Machine-learning estimates, not calculations

ML-r2SCAN+rVV10 gives a film of Pm-3m PdCu3 (111) on Fm-3m Cu (110) a work of separation of 3.2 J/m². ML-r2SCAN+rVV10 gives a film of I4/mmm Pt2Si (100) on I4/mmm Y2BiO2 (103) a work of separation of 1.8 J/m². ML-r2SCAN+rVV10 gives a film of R-3m Y2C (10-14) on C2/m TiO (201) a work of separation of 2.1 J/m². ML-r2SCAN+rVV10 gives a film of P63/m Nb3S4 (10-10) on Pnma SrIn2O4 (001) (remark: this method failed a lab check: work of separation) a work of separation of 2.1 J/m². ML-r2SCAN+rVV10 gives a film of Pnma SnSe (100) on P-3m1 Li2CeP2 (0001) a work of separation of 0.4 J/m². ML-r2SCAN+rVV10 gives P63/mmc C(0001) on Pnnm FeSe2(001) (remark: this method failed a lab check: work of separation) a work of separation of 0.3 J/m². ML-r2SCAN+rVV10 gives a film of I4/mmm Y2BiO2 (001) on Pm-3m NbIr3 (110) a work of separation of 3.8 J/m². ML-r2SCAN+rVV10 predicts that a film of P63/m Nb3Se4 (10-10) on P41212 SiO2 (100) (remark: this method failed a lab check: work of separation) has a work of separation of 1.8 J/m². ML-r2SCAN+rVV10 predicts that a film of Fm-3m Rh (110) on Immm Nb3B4 (101) has a work of separation of 5.4 J/m². ML-r2SCAN+rVV10 predicts that a film of Pm-3m Cu3Au (110) on P-4m2 Si3Ge (110) [diamond structure (100)] (remark: this method failed a lab check: work of separation) has a work of separation of 2.7 J/m². ML-r2SCAN+rVV10 gives a film of Pmmn Ag3Sn (100) on Fd-3m LaMg2 (111) a work of separation of 2.1 J/m². ML-r2SCAN+rVV10 gives a film of P4/mcc TaTe4 (100) on Pnma ZrPtGe (001) a work of separation of 1.3 J/m². ML-r2SCAN+rVV10 predicts that a film of Fm-3m AcH2 (111) on P42/mnm Ti2N (210) has a work of separation of 1.8 J/m². ML-r2SCAN+rVV10 predicts that a film of Pnnm NiSb2 (101) on Imma Zn2SnO4 (010) [spinel (110)] (remark: this method failed a lab check: work of separation) has a work of separation of 1.7 J/m². ML-r2SCAN+rVV10 gives P42/mnm CoGa3(100) on C2 Ni5Ge3(100) a work of separation of 3.4 J/m². ML-r2SCAN+rVV10 predicts that a film of Pm-3m YAg (100) on I41/amd YSi2 (001) has a work of separation of 2.8 J/m².